Surrogate-model predictions

| crystal | symmetry | case | theory | result |
|---|---|---|---|---|
| Ni | Fm-3m | Ni-site Hf with an adjacent Ni vacancy, fcc | ML-estimated r2SCAN | rate-limiting migration barrier 1.32 eV |
| SiC | F-43m | migration of interstitial calcium, 3C, charge +2 | ML-r2SCAN | long-range migration barrier 2.28 eV |
| TaN | P-6m2 | Ni(N) diffusing via V(N), WC-type | ML-r2SCAN | energy barrier for diffusion (excluding formation) 4.7 eV |
| HfO2 | P21/c | vanadium migration by the interstitial mechanism, monoclinic, charge +2 | surrogate HSE06 | migration barrier 2.93 eV |
| CdTe | F-43m | Se atom at an interstitial site in charge state +2, zinc-blende | estimated r2SCAN | activation energy for migration 0.93 eV |
| ZnS | F-43m | Lu migration by the vacancy mechanism, zinc-blende, on Zn's site, paired with a vacancy of Zn, charge -1 | ML-predicted r2SCAN | migration barrier 1.65 eV |
| SiO2 | - | Sr interstitial, q = +2, α-quartz | ML-r2SCAN | long-range migration barrier 0.41 eV |
| GaN | - | Y interstitial in the +3 charge state, wurtzite | ML-r2SCAN | migration barrier 1.64 eV |
| Sc2O3 | - | vacancy-assisted S on O sites (with V_O) with charge 0, bixbyite | ML-predicted r2SCAN | migration barrier 3.07 eV |
| Rh | Fm-3m | P migration by the vacancy mechanism, fcc, on Rh's site, paired with a vacancy of Rh | surrogate r2SCAN | migration barrier 1.19 eV |
| ZrO2 | P42/nmc | interstitially diffusing Ge carrying total charge +4, tetragonal | ML-predicted HSE06 | rate-limiting migration barrier 2.36 eV |
| In2O3 | - | In-site Ba with an adjacent In vacancy [-4], bixbyite | ML-estimated r2SCAN | migration energy 2.39 eV |
| InGaZnO4 | P2/m | Ta migration by the interstitial mechanism, ordered crystalline, charge +3 | ML-r2SCAN | energy barrier for diffusion (excluding formation) 1.52 eV |
| Y3Al5O12 | - | diffusing B interstitials [+1], garnet | estimated HSE06 | activation energy for migration 1.31 eV |
| LiTaO3 | R3c | interstitial cobalt diffusion, rhombohedral, charge +1 | surrogate HSE06 | migration barrier 1.44 eV |
| CoSi2 | - | Mn on Si moving with a neighbouring V_Si, fluorite-type | ML-estimated r2SCAN | activation energy for migration 1.93 eV |